Machine-learning estimates, not calculations

| Crystal | System | Method | Pair binding energy (energy cost of separating the pair) for F_O[+] + Cuᵢ[-] -> (F_O–Cuᵢ)[0] [eV] |
|---|---|---|---|
| MgO (magnesia) | F–Cu defect pair (F_O–Cuᵢ) | surrogate HSE06 | 1.29 |